Estimated by a model fitted to DFT

| compound | method | remark | result |
|---|---|---|---|
| Pnma NdGaO3(001) on F-43m ScPtSb(110) | ML-r²SCAN+rVV10 | - | separation work 1.76 J/m² |
| P-4m2 AlInP2(100) [zincblende (110)] on I4/mcm BaTe2(112) | ML-r²SCAN+rVV10 | - | separation work 0.74 J/m² |
| P6₃mc CdS(101̄0) covered by Cmcm TlI(001) | ML-r²SCAN+rVV10 | - | separation work 0.48 J/m² |
| P42/n Zr3Si(100) on Pm-3m TbMg(100) | ML-r²SCAN+rVV10 | - | separation work 2.68 J/m² |
| Fm3̄m LaSb(100) covered by Im3̄m Cr(100) | ML-r²SCAN+rVV10 | - | separation work 1.46 J/m² |
| P63/mmc NiAs(10-10) on P6/mmm VB2(10-12) | ML-r²SCAN+rVV10 | - | separation work 2.75 J/m² |
| Fd3̄m Si(111) covered by P4/mbm Nb₃Si₂(110) | ML-r²SCAN+rVV10 | this method failed a lab check: work of separation | separation work 3.4 J/m² |
| Pm-3m LaMg(100) on P63/mmc PdTe(10-10) | ML-r²SCAN+rVV10 | - | separation work 2.44 J/m² |
| Fm3̄m NdS(100) covered by I4/mmm In(001) | ML-r²SCAN+rVV10 | - | separation work 0.87 J/m² |
| Fm-3m Al(111) on P63/mmc Os(10-11) | ML-r²SCAN+rVV10 | - | separation work 5.24 J/m² |
| Ru(0001)/SnO2-terminated BaSnO₃(001) | ML-r²SCAN+rVV10 | this method failed a lab check: a work of adhesion's change between two substrates | ideal work of separation (W_sep) 2.05 J/m² |
| R3̄m RbDyO₂(101̄4) covered by Imm2 SrSi₆N₈(010) | ML-r²SCAN+rVV10 | - | separation work 1.38 J/m² |
| Pm3̄m Ca₃PN(100) covered by Pm3̄m Ti₃AlC(100) | ML-r²SCAN+rVV10 | this method failed a lab check: work of separation | separation work 1.61 J/m² |
| Cr(110)/NaTaO₃(010) | ML-r²SCAN+rVV10 | this method failed a lab check: a work of adhesion's change between two substrates | ideal work of separation (W_sep) 0.79 J/m² |
| Fm3̄m Th(100) covered by Pm3̄n V₃Sn(100) | ML-r²SCAN+rVV10 | - | separation work 3.07 J/m² |
| Pnma LaGaO₃(001) covered by Pnma CaTiO₃(100) | ML-r²SCAN+rVV10 | - | separation work 2.81 J/m² |
| Fm3̄m MgO(100) covered by Fd3̄m MgRh₂O₄(100) | ML-r²SCAN+rVV10 | - | separation work 1.55 J/m² |
| C2/c Al₂Ge₂O₇(111̄) covered by Fm3̄m Pd(111) | ML-r²SCAN+rVV10 | this method failed a lab check: work of separation | separation work 1.05 J/m² |
| P6/mmm NdGa2(0001) on Pmmn TaNi3(001) | ML-r²SCAN+rVV10 | - | separation work 3.43 J/m² |
| P63/mmc Tm(0001) on P63/mmc Sr(10-10) | ML-r²SCAN+rVV10 | - | separation work 1.42 J/m² |
| Pm3̄m RuAl(111) covered by Pnnm CrB₄(001) | ML-r²SCAN+rVV10 | - | separation work 4.41 J/m² |
| P4/nmm CuMnAs(100) covered by C2/m TaTe₂(201̄) | ML-r²SCAN+rVV10 | - | separation work 0.97 J/m² |
| Fm3̄m LiF(100) covered by I4/mcm Ni₂B(110) | ML-r²SCAN+rVV10 | this method failed a lab check: work of separation | separation work 0.57 J/m² |
| I4/mcm CuAl2(110) on Fm-3m NbC(100) | ML-r²SCAN+rVV10 | - | separation work 1.69 J/m² |
| I4/mcm Ta₂B(101) covered by Cmcm LaRh(001) | ML-r²SCAN+rVV10 | - | separation work 3.45 J/m² |
| P2/c GdTaO4(001) on P4/nmm WO3(001) | ML-r²SCAN+rVV10 | - | separation work 0.84 J/m² |
| P6₃/mmc Nb₄AlC₃(0001) covered by Pm3̄m ScPt(111) | ML-r²SCAN+rVV10 | - | separation work 3.54 J/m² |
| P4/nmm Ta2Se(001) on P4/nmm WO3(001) | ML-r²SCAN+rVV10 | this method failed a lab check: work of separation | separation work 0.38 J/m² |
| Pm3̄m ZrRu(110) covered by Fm3̄m Pd(111) | ML-r²SCAN+rVV10 | - | separation work 4.61 J/m² |
| I4̄2d AgInTe₂(110) covered by R3̄m RbTbSe₂(101̄4) | ML-r²SCAN+rVV10 | - | separation work 0.42 J/m² |
| Pm3̄m TiRu(110) covered by I4/mmm Mn₂Au(001) | ML-r²SCAN+rVV10 | - | separation work 3.97 J/m² |
| Cmcm NiB(010) covered by Fm3̄m LaSb(100) | ML-r²SCAN+rVV10 | - | separation work 1.74 J/m² |